Machine-learning estimates for known or invented materials

Calculations on triclinic Bi25AlO39 (P1, #1) with ML-DFT-HSE06 yield an estimated band gap of 3.31 eV.
Calculations on PtIn3Ga3Ge2 (P-62m) with ML-DFT-r2SCAN yield an E_f of -0.06 eV per atom.
With ML-DFT-r2SCAN, we obtain for LaNi3 on SiGe(001) an interface energy of -0.91 J/m^2.
With ML-DFT-r2SCAN, we obtain for tetragonal CrMnRh4Ga2 (I4/mmm, #139) a free-carrier plasma frequency of 2.68 eV.
With ML-DFT-r2SCAN, we obtain for La2NiZn3As4 (P-4m2) an E_f of -0.78 eV per atom.
Calculations on triclinic CaAcCoMoO7(10-1) surface (P1, #1) (from the bulk band edges) with ML-DFT-HSE06 yield an IP of 7.00 eV.
With ML-r2SCAN+rVV10, we obtain for Ba3AlS4Cl (Pnma) (at 300 K) a lattice thermal conductivity without isotope scattering of 0.88 W/(m K).
With ML-DFT-HSE06, we obtain for a gallium atom occupying a silicon lattice site in monoclinic sodium silicide (C2/c, #15) (remark: further charges may be stable) a (+/0) defect level above the top of the valence band of 0.31 eV.